At the ML-r²SCAN level, Ca1 Ta13 (space group Fm-3c, cubic) shows a reflectance at a wavelength of 650 nm of 57 %. At the ML-r²SCAN level, Mo3C2 (space group P212121) shows a reflectance at a wavelength of 650 nm of 60 %. According to ML-r²SCAN, LaIr2AlGe (space group P4/nmm) has a reflectance at a wavelength of 650 nm of 48 %. At the ML-r²SCAN level, Ca2 Ir1 La4 Pt1 (space group Amm2, orthorhombic) shows a reflectance at a wavelength of 650 nm of 58 %. At the ML-r²SCAN level, Sc2Zn6Si3 (space group P-62m) shows a reflectance at a wavelength of 650 nm of 59 %. According to ML-r²SCAN, Ga1 Si1 Ti4 (space group P4/mcc, tetragonal) has a reflectance at a wavelength of 650 nm of 53 %. At the ML-r²SCAN+rVV10 level, Rh2Te5 (space group P-1) shows a reflectance at a wavelength of 650 nm of 51 %. At the ML-r²SCAN level, CaTe4Al6 (space group I-42m) shows a reflectance at a wavelength of 650 nm of 41 %. At the ML-r²SCAN level, Al2 Ca2 Zn15 (space group R-3m, rhombohedral) shows a reflectance at a wavelength of 650 nm of 68 %. At the ML-r²SCAN level, Fe4 In1 Pd5 (space group P4/mmm, tetragonal) shows a reflectance at a wavelength of 650 nm of 61 %. According to ML-r²SCAN, Au1 Mg1 Mo1 Rh4 Zr7 (space group P4mm, tetragonal) has a reflectance at a wavelength of 650 nm of 56 %. At the ML-r²SCAN level, Cu2 In1 (space group Fd-3m, cubic) shows a reflectance at a wavelength of 650 nm of 75 %.